Estimated by a model fitted to DFT

Fm-3m Pt(100) on Ibam Ti6Ge5(010) by ML-r2SCAN+rVV10 -> work of separation (WoS) 4.93 J m-2
HfRu(110) deposited on PtGe2(101) by ML-r2SCAN+rVV10 -> work of separation (WoS) 3.44 J m-2
cubic C(110) deposited on RbBr(110) by ML-r2SCAN+rVV10 -> work of separation (WoS) 0.42 J m-2
Pb(111) deposited on KHoS2(0001) by ML-r2SCAN+rVV10 (remark: this method failed a lab check: work of separation) -> work of separation (WoS) 0.21 J m-2
P63/mmc AlTi4N3(0001) on Fm-3m ThGe(100) by ML-r2SCAN+rVV10 -> work of separation (WoS) 3.07 J m-2
As2Te3(201) deposited on CsCl(110) by ML-r2SCAN+rVV10 -> work of separation (WoS) 0.19 J m-2
Ta(110) deposited on TiSi2(021) [Cmcm] by ML-r2SCAN+rVV10 -> work of separation (WoS) 4.04 J m-2
PtCoO2(0001) deposited on BaAg5(0001) by ML-r2SCAN+rVV10 -> work of separation (WoS) 3.52 J m-2
Be(0001)–La-terminated X1 oxyorthosilicate-type La2SiO5(010) interface by ML-r2SCAN+rVV10 (remark: this method failed a lab check: a work of adhesion's change between two substrates) -> interfacial cleavage energy 0.89 J m-2
MnTe(0001) deposited on hexagonal MoTe2(0001) by ML-r2SCAN+rVV10 -> work of separation (WoS) 0.23 J m-2
I4/mmm In(001) on P-4m2 Ga2AsP(100) [zincblende (110)] by ML-r2SCAN+rVV10 (remark: this method failed a lab check: work of separation) -> work of separation (WoS) 1 J m-2
P4/mmm MnIr(112) on R-3m Bi4Se3(0001) by ML-r2SCAN+rVV10 -> work of separation (WoS) 1.84 J m-2